compound, theory, remark, Young's modulus [GPa]
amorphous Si81La19 oxynitride with 25% N, ML-r²SCAN+rVV10, a learned potential made the glass, 97
"amorphous Ga–Ge–Se (9 at.% Ga, 36 at.% Ge and 55 at.% Se)", ML-r²SCAN+rVV10, a learned potential made the glass, 28.3
"amorphous Sn–Ta–S (21 at.% Sn, 12 at.% Ta and 67 at.% S)", ML-r²SCAN+rVV10, a learned potential made the glass, 28.5
amorphous In0.34Ga0.31Sn0.2Zn0.15Ox, ML-r²SCAN+rVV10, a learned potential made the glass, 113
amorphous In63Al22Sn15 oxide, ML-r²SCAN+rVV10, a learned potential made the glass, 117
amorphous P38Sr33Si29 oxide, ML-r²SCAN+rVV10, a learned potential made the glass, 51.2
amorphous Si0.61P0.15La0.13Ca0.11Ox, ML-r²SCAN+rVV10, a learned potential made the glass, 62
amorphous Sn0.53Ti0.26B0.21Ox, ML-r²SCAN+rVV10, a learned potential made the glass, 113